Estimated by a model fitted to DFT

wurtzite GaN (P63mc), nearest-neighbour configuration of Cl occupying one N site and the Mg_Ga substitutional defect
functional: ML-predicted HSE06
binding energy (Fermi level at mid-gap): 1.37 eV

2H-MoS2 (P63/mmc), substitutional rhenium on the molybdenum sublattice beside barium at a molybdenum site
functional: ML-HSE06
neutral complex dissociation energy: 1.32 eV

hafnon, HfSiO4, one Zn atom in place of a host Hf atom and the As-on-Hf substitution on neighbouring sites
functional: ML-predicted HSE06
energy lowering upon pairing, As_Hf(+1) + Zn_Hf(-2) → As_Hf–Zn_Hf(-1): 0.88 eV

β-Ga2O3, Ca on Ga's site next to Si on Ga's site
functional: ML-estimated HSE06
neutral binding energy: 3.98 eV

polar orthorhombic HfO2, Fe-on-Hf substitution immediately neighbouring the Al_Hf substitutional defect
functional: ML-HSE06
fixed-charge binding energy (q = +2): 0.38 eV

germanium, substitutional Zn on the Ge site paired with an extra Ni atom between lattice sites at nearest-neighbour distance
functional: surrogate HSE06
energy lowering upon pairing, Zn_Ge(-2) + Ni_i(0) + h⁺ → Zn_Ge–Ni_i(-1): 0.69 eV

4H-SiC (P63mc), C vacancy immediately neighbouring the Se_Si substitutional defect
functional: surrogate HSE06
binding energy (positive if they attract) (Se_Si(0) + v_C(0) → Se_Si–v_C(0)): 3.7 eV

wurtzite ZnO, Te_O-K_i pair
functional: ML-predicted HSE06
binding energy associated with Te_O(+1) + K_i(+1) → Te_O–K_i(+2): -0.13 eV

orthorhombic Si2N2O, Lu substituting for Si and Fe substituting for Si side by side
functional: estimated HSE06
binding energy (positive if they attract) (Fe_Si(0) + Lu_Si(+1) → Fe_Si–Lu_Si(+1)): 0.77 eV

wurtzite AlN (P63mc), C atom occupying a N site paired with Mn substituting for Al
functional: ML-estimated HSE06
binding energy with pair and constituents neutral: 1.32 eV

Hf0.5Zr0.5O2 in hafnia's polar orthorhombic form, with Hf and Zr in alternate (001) planes, strontium on the zirconium site next to a Ta_Zr substitution
functional: ML-estimated HSE06
binding energy (positive if they attract) (Sr_Zr(-2) + Ta_Zr(-1) → Sr_Zr–Ta_Zr(-3)): -0.12 eV

rutile SnO2, extra, interstitial Mn atom beside substitutional Sr on the Sn sublattice
functional: ML-predicted HSE06
binding energy with pair and constituents neutral: 5.09 eV